Predictions of a model fitted to DFT for real and hypothetical materials

tetragonal YCu₂NiGe (#129) was studied in ML-r2SCAN meta-GGA, where its product of resistivity and electron mean free path along the most favourable axis equals 9.9 ×10⁻¹⁶ Ω m².
tetragonal ZrGe₅P (#123) was studied in ML-r2SCAN meta-GGA, where its product of resistivity and electron mean free path along the most favourable axis equals 11.1 ×10⁻¹⁶ Ω m².
Within ML-r2SCAN meta-GGA, orthorhombic pentatitanium trisilicide (#65) is found to have a product of resistivity and electron mean free path along the most favourable axis of 14.5 ×10⁻¹⁶ Ω m².
Within ML-r2SCAN meta-GGA, trigonal MnRh₃Al₂ (#164) is found to have a product of resistivity and electron mean free path along the most favourable axis of 18.7 ×10⁻¹⁶ Ω m².
LaPdCuGe2 (P4/nmm) was studied in ML-r2SCAN meta-GGA, where its product of resistivity and electron mean free path along the most favourable axis equals 11.7 ×10⁻¹⁶ Ω m².
trigonal CaMgCo₂Ge₂ (#164) was studied in ML-r2SCAN meta-GGA, where its product of resistivity and electron mean free path along the most favourable axis equals 13.9 ×10⁻¹⁶ Ω m².
orthorhombic CaCuGa₂Si (#44) was studied in ML-r2SCAN meta-GGA, where its product of resistivity and electron mean free path along the most favourable axis equals 16.1 ×10⁻¹⁶ Ω m².
Within ML-r2SCAN meta-GGA, hexagonal Zn₂Y (#194) is found to have a product of resistivity and electron mean free path along the most favourable axis of 13.8 ×10⁻¹⁶ Ω m².
orthorhombic SiCoB₃ (#63) was studied in ML-r2SCAN meta-GGA, where its product of resistivity and electron mean free path along the most favourable axis equals 16.7 ×10⁻¹⁶ Ω m².
tetragonal Ba₂Sr₂SiGe₇Pt₄ (#115) was studied in ML-r2SCAN meta-GGA, where its product of resistivity and electron mean free path along the most favourable axis equals 14.2 ×10⁻¹⁶ Ω m².
CaLa5Ag4 (P4/mmm) was studied in ML-r2SCAN meta-GGA, where its product of resistivity and electron mean free path along the most favourable axis equals 15.4 ×10⁻¹⁶ Ω m².
orthorhombic Ba₄Sr₂In₁₂Co₃NiPd₂ (#25) was studied in ML-r2SCAN meta-GGA, where its product of resistivity and electron mean free path along the most favourable axis equals 27.1 ×10⁻¹⁶ Ω m².
AuGa6 (P4/nbm) was studied in ML-r2SCAN meta-GGA, where its product of resistivity and electron mean free path along the most favourable axis equals 10.8 ×10⁻¹⁶ Ω m².
Within ML-r2SCAN meta-GGA, tetragonal Sc₄Mg₃Rh (#123) is found to have a product of resistivity and electron mean free path along the most favourable axis of 13.9 ×10⁻¹⁶ Ω m².
monoclinic Al₂CeU₂S₆ (#12) was studied in ML-r2SCAN+rVV10, where its product of resistivity and electron mean free path along the most favourable axis equals 126 ×10⁻¹⁶ Ω m².
Within ML-r2SCAN meta-GGA, monoclinic AgSe (#15) is found to have a product of resistivity and electron mean free path along the most favourable axis of 11.4 ×10⁻¹⁶ Ω m².
Mg2Sc3Al3In2Pd25 (P4/mmm) was studied in ML-r2SCAN meta-GGA, where its product of resistivity and electron mean free path along the most favourable axis equals 12.1 ×10⁻¹⁶ Ω m².
Within ML-r2SCAN meta-GGA, orthorhombic HfAl₅Ga₆ (#65) is found to have a product of resistivity and electron mean free path along the most favourable axis of 9.4 ×10⁻¹⁶ Ω m².
tetragonal LaPdAgSb₂ (#129) was studied in ML-r2SCAN meta-GGA, where its product of resistivity and electron mean free path along the most favourable axis equals 22.5 ×10⁻¹⁶ Ω m².
tetragonal CeHoGe (#139) was studied in ML-r2SCAN meta-GGA, where its product of resistivity and electron mean free path along the most favourable axis equals 26.3 ×10⁻¹⁶ Ω m².
tetragonal AgPd₈Ga₄ (#139) was studied in ML-r2SCAN meta-GGA, where its product of resistivity and electron mean free path along the most favourable axis equals 12.7 ×10⁻¹⁶ Ω m².
Within ML-r2SCAN meta-GGA, orthorhombic YNbC₂ (#62) is found to have a product of resistivity and electron mean free path along the most favourable axis of 21.7 ×10⁻¹⁶ Ω m².
Within ML-r2SCAN meta-GGA, Y8C4Bi (C2/m) is found to have a product of resistivity and electron mean free path along the most favourable axis of 35.3 ×10⁻¹⁶ Ω m².
Within ML-r2SCAN meta-GGA, Fe2CoAl (P4mm) is found to have a product of resistivity and electron mean free path along the most favourable axis of 10.6 ×10⁻¹⁶ Ω m².